| formula | symmetry | functional | E_vac − EF [eV] |
|---|---|---|---|
| Tb4CoAg(100) slab | F-43m | ML-r²SCAN | 3.03 |